Approximate values from a learned model for possibly hypothetical materials (not simulated directly):

When Ca3Te2S (Immm) is calculated with ML-r2SCAN+rVV10, the effective mass of a hole (m*$_h$) is 0.56 m_0.
When AgCuCdSiSe4 (I-4) is calculated with ML-r²SCAN, the effective mass of a hole (m*$_h$) is 0.92 m_0.
When FrGdZnSe3 (Cmcm) is calculated with ML-r2SCAN+rVV10, the effective mass of a hole (m*$_h$) is 0.82 m_0.
We ran ML-r²SCAN on Ba(HSeO$_3$)$_2$·H$_2$O (P-1) and found that its effective mass of a hole (m*$_h$) is 5.6 m_0.